Task: estimate the ML-r²SCAN result for VIr on InGaAs2(001).
Answer: interfacial energy per unit area (γ$_{int}$) 1.19 J/m^2

Q: What does ML-r²SCAN give for Hf5Si3 on CdZnTe2(110)?
A: The interfacial energy per unit area (γ$_{int}$) is 0.80 J/m^2.

Task: estimate the ML-r²SCAN result for TiC deposited on Si(100), with Sr segregated at the interface.
Answer: interfacial energy per unit area (γ$_{int}$) 0.94 J/m^2

Q: What does ML-r²SCAN give for ScPd deposited on Ge(100)?
A: The interfacial energy per unit area (γ$_{int}$) is 0.18 J/m^2.

Task: estimate the ML-r²SCAN result for MgPd on SiGe(110).
Answer: interfacial energy per unit area (γ$_{int}$) 0.58 J/m^2

Q: What does ML-r²SCAN give for Fe$_{3}$Si deposited on diamond(100)?
A: The interfacial energy per unit area (γ$_{int}$) is 4.56 J/m^2.

Task: estimate the ML-r²SCAN result for Lu$_{5}$Si$_{3}$ deposited on β-Ga$_{2}$O$_{3}$(100).
Answer: interfacial energy per unit area (γ$_{int}$) -4.70 J/m^2

Task: estimate the ML-r²SCAN result for Sm deposited on GaAs(100).
Answer: interfacial energy per unit area (γ$_{int}$) -3.64 J/m^2

Q: What does ML-r²SCAN give for TaB deposited on InGaAs$_{2}$(001)?
A: The interfacial energy per unit area (γ$_{int}$) is 1.89 J/m^2.

Task: estimate the ML-r²SCAN result for AuSn deposited on H-terminated diamond(111).
Answer: interfacial energy per unit area (γ$_{int}$) -0.48 J/m^2

Q: What does ML-r²SCAN give for Sc$_{3}$CoC$_{4}$ deposited on Ga$_{2}$AsP(001)?
A: The interfacial energy per unit area (γ$_{int}$) is -0.24 J/m^2.

Task: estimate the ML-r²SCAN result for Zr$_{3}$Ga$_{2}$ deposited on Cd$_{2}$SeTe(001).
Answer: interfacial energy per unit area (γ$_{int}$) -0.39 J/m^2

Task: estimate the ML-r²SCAN result for Pd$_{5}$B$_{2}$ deposited on InP(110).
Answer: interfacial energy per unit area (γ$_{int}$) 0.38 J/m^2

Task: estimate the ML-r²SCAN result for Y$_{5}$Si$_{3}$ deposited on ZnO(10$\bar{1}$0).
Answer: interfacial energy per unit area (γ$_{int}$) -3.86 J/m^2

Task: estimate the ML-r²SCAN result for ScAl$_{3}$ deposited on SiGe(110).
Answer: interfacial energy per unit area (γ$_{int}$) 0.81 J/m^2

Task: estimate the ML-r²SCAN result for NiSi$_{2}$ deposited on CdSe(10$\bar{1}$0).
Answer: interfacial energy per unit area (γ$_{int}$) 1.03 J/m^2

Task: estimate the ML-r²SCAN result for PdGa deposited on 4H-SiC(0001).
Answer: interfacial energy per unit area (γ$_{int}$) 1.76 J/m^2

Q: What does ML-r²SCAN give for CoSi2 on ZnO(10-10)?
A: The interfacial energy per unit area (γ$_{int}$) is 0.44 J/m^2.

Task: estimate the ML-r²SCAN result for Ta$_{3}$Au deposited on InAlP$_{2}$(110).
Answer: interfacial energy per unit area (γ$_{int}$) 0.68 J/m^2

Task: estimate the ML-r²SCAN result for Y$_{3}$Si$_{5}$ deposited on BP(001).
Answer: interfacial energy per unit area (γ$_{int}$) 0.63 J/m^2

Task: estimate the ML-r²SCAN result for PdTe on ZnS(001).
Answer: interfacial energy per unit area (γ$_{int}$) 0.89 J/m^2

Task: estimate the ML-r²SCAN result for Pd3B on SiGe(001).
Answer: interfacial energy per unit area (γ$_{int}$) -0.21 J/m^2

Task: estimate the ML-r²SCAN result for MoIr$_{3}$ deposited on Ga$_{2}$AsP(001).
Answer: interfacial energy per unit area (γ$_{int}$) 1.24 J/m^2

Q: What does ML-r²SCAN give for V$_{2}$AlC deposited on GaP(110)?
A: The interfacial energy per unit area (γ$_{int}$) is 0.59 J/m^2.

Q: What does ML-r²SCAN give for RhSn deposited on In$_{2}$AsP(110)?
A: The interfacial energy per unit area (γ$_{int}$) is 0.70 J/m^2.

Task: estimate the ML-r²SCAN result for TaC on AlGaN2(10-10).
Answer: interfacial energy per unit area (γ$_{int}$) 1.51 J/m^2

Task: estimate the ML-r²SCAN result for Sc$_{5}$Si$_{3}$ deposited on BeTe(110).
Answer: interfacial energy per unit area (γ$_{int}$) -0.13 J/m^2

Task: estimate the ML-r²SCAN result for SrSi deposited on Ge(110).
Answer: interfacial energy per unit area (γ$_{int}$) -0.11 J/m^2

Q: What does ML-r²SCAN give for FeCo$_{2}$Si deposited on SiGe(100)?
A: The interfacial energy per unit area (γ$_{int}$) is 2.18 J/m^2.

Q: What does ML-r²SCAN give for CaBi2 on AlP(110)?
A: The interfacial energy per unit area (γ$_{int}$) is 0.31 J/m^2.

Task: estimate the ML-r²SCAN result for La4Rh3 on GaN(000-1).
Answer: interfacial energy per unit area (γ$_{int}$) 0.70 J/m^2

Q: What does ML-r²SCAN give for K deposited on CdS(0001)?
A: The interfacial energy per unit area (γ$_{int}$) is -2.03 J/m^2.